Machine-learning estimates, not calculations

Formula, Theory, Remark, Work of separation [J/m²]
Pnma PtSi(100) on I-42d CuBSe2(101), ML-r²SCAN+rVV10, this method failed a lab check: work of separation, 1.58
C2/m NbSb2(001)/I4/mcm Ir3Si(001) junction, ML-r²SCAN+rVV10, -, 4.46
Fd-3m LaRh2(100)/Fd-3m Si(100) junction, ML-r²SCAN+rVV10, this method failed a lab check: work of separation, 3.91
Fm-3m Al(111)/P63mc MoN(10-10) junction, ML-r²SCAN+rVV10, -, 2.55
P4/nmm InBi(001)/Pm-3m LuPd(110) junction, ML-r²SCAN+rVV10, -, 1.37
Pnma Cr3C2(101) on I4/mcm Mo2B(211), ML-r²SCAN+rVV10, -, 5.32
P6222 NbGe2(0001) on P-3m1 MgBr2(0001), ML-r²SCAN+rVV10, this method failed a lab check: work of separation, 0.39
Ir(001) on GaPO4(01−12) (berlinite structure), ML-r²SCAN+rVV10, this method failed a lab check: a work of adhesion's change between two substrates, 1.14
I41/amd Sn(110)/P63/mmc Cd(0001) junction, ML-r²SCAN+rVV10, -, 0.91
Pm-3m Ti3AlC(100)/Cmcm TiSi2(001) junction, ML-r²SCAN+rVV10, -, 2.99
P42/mmc PtS(110) on R-3 CaSnF6(11-20), ML-r²SCAN+rVV10, -, 0.46
Pnnm PtGe2(010)/P63/mmc Ti(0001) junction, ML-r²SCAN+rVV10, -, 3.51
Fm-3m Au(100)/P63/mmc Na3As(10-10) junction, ML-r²SCAN+rVV10, this method failed a lab check: work of separation, 1.19
I4/mmm In(101) on Pca21 PtGeSe(010), ML-r²SCAN+rVV10, this method failed a lab check: work of separation, 1.06
Pm-3m TbMg(100)/P213 RhSi(100) junction, ML-r²SCAN+rVV10, -, 3.17
P21/m Nb2Se3(10-1)/I4/m Nb5Se4(100) junction, ML-r²SCAN+rVV10, -, 0.61
P-3m1 PdTe2(0001)/P63/mmc Zr(10-10) junction, ML-r²SCAN+rVV10, -, 2.94
Pm-3m Ni3Si(110)/P-6m2 MoC(10-10) junction, ML-r²SCAN+rVV10, -, 4.83
Cmcm YSi(001)/P-6m2 LiPd(10-10) junction, ML-r²SCAN+rVV10, -, 3.01
Cmc21 ZrGeTe4(010)/P4/nmm TmOI(001) junction, ML-r²SCAN+rVV10, -, 0.2
Cmce BaSiN2(010) on C2/c Ba2ZnO3(001), ML-r²SCAN+rVV10, -, 0.69
Pm-3m ScPt3(100)/Cmc21 BaMgF4(010) junction, ML-r²SCAN+rVV10, this method failed a lab check: work of separation, 0.98
Zn(0001) on MoSi2(001) (molybdenum disilicide structure), ML-r²SCAN+rVV10, "this method has passed no lab check, and failed one on pairs that react", 1.86
P3121 IrGe4(0001)/R-3m PdCoO2(0001) junction, ML-r²SCAN+rVV10, -, 4.11
P63/mmc La(0001)/P42/mnm SnO2(110) junction, ML-r²SCAN+rVV10, this method failed a lab check: work of separation, 3.15
Fm-3m Co2FeAl(111)/P-421m BaS3(100) junction, ML-r²SCAN+rVV10, this method failed a lab check: work of separation, 2.92
P63/mmc Ru(10-11)/P42/nmc HfO2(100) junction, ML-r²SCAN+rVV10, this method failed a lab check: work of separation, 1.71
F-43m AlAs(111)A/Pnnm RuAs2(010) junction, ML-r²SCAN+rVV10, -, 1.13
Pm-3m LiTl(100)/P-3m1 La2O3(0001) junction, ML-r²SCAN+rVV10, this method failed a lab check: work of separation, 1.06
P63/mmc Be(10-10)/I4/mmm Ca4P2O(001) junction, ML-r²SCAN+rVV10, this method failed a lab check: work of separation, 1.23
I4/mcm Hf2Ge(211)/P6/mmm TiB2(10-11) junction, ML-r²SCAN+rVV10, -, 3.5
Pt(111) on a GaN(10−10) (wurtzite structure) substrate, ML-r²SCAN+rVV10, this method failed its lab check, 2.36